ML estimates for known or invented materials

Formula	Method	Unrelaxed separation energy per unit area [J m⁻²]
monolayer MoSSe (S side down) on Al(111)	ML-r²SCAN+rVV10	0.47